compound & symmetry & functional & elastic constant (C13) [GPa] \\
\hline
MnIn₂Sc₃ & P4/mmm & ML-r2SCAN & 61 \\
Fe₈Ca₄P₃Se₆S₃ & Cm & ML-r2SCAN & 33 \\
Al₃Ni₂Th & P6/mmm & ML-r2SCAN & 81 \\
SrZnMnP₂O₈ & P1̄ & ML-r2SCAN+U & 60 \\
Zn₂Ta₂Hf₆Ca₂B & R3m & ML-r2SCAN & 46 \\
Ga₃Au₅ & I4/mcm & ML-r2SCAN & 96 \\
Cu₂Zr₃Sb & Cmcm & ML-r2SCAN+rVV10 & 90 \\
Ca6La2AgRu8Pt3 & P-4m2 & ML-r2SCAN & 62 \\
Ga₂InCu₃ & P4/mmm & ML-r2SCAN & 89 \\
Tl3TeO3F3 & R3m & ML-r2SCAN & 19 \\
Cu₂Sc₇ & C2/m & ML-r2SCAN & 42 \\
AuZr₂Hf & P4/mmm & ML-r2SCAN & 100 \\
CrPSe₃O & C2/m & ML-r2SCAN+rVV10 & 12 \\
SnIn₃AsO₈ & Pnma & ML-r2SCAN+U & 98 \\
TiNiS₃ & P2₁ & ML-r2SCAN+U & 31 \\
Pt₅Ge & Cmmm & ML-r2SCAN & 207 \\